ScHfRuNi [F-43m] / ML-DFT-r2SCAN / rigidity modulus: 58 GPa
SrSnSiO5 [C2/c] / ML-DFT-r2SCAN / hole mass: 3.15 m_e
Ge/In0.4375Ga0.5625As heterostructure on InP(001) / ML-HSE06 with spin–orbit coupling (remark: this method failed a lab check) / E_v(Ge) - E_v(In0.4375Ga0.5625As): 0.63 eV
C6H11BO3 [P21, no. 4] / ML-r2SCAN+rVV10 / predicted band gap: 5.23 eV